Within ML-r2SCAN, Cu3WPt12 in P4/mmm is found to have an absorption of a small sphere in water (700 to 1350 nm) of 2.58 μm²/μm³.
Within ML-r²SCAN+rVV10, Ba3BiRuO9 in P-6m2 is found to have a rms Fermi velocity of 1.18 ×10⁵ m/s.
Within ML-r2SCAN, ZrTi2Fe6Si3 in Cm is found to have an interband ε2 (1 eV) of 22.8.
Within ML-r2SCAN, NiCu3Au4 in Pmmm is found to have a width of hyperbolic range of 0.000 eV.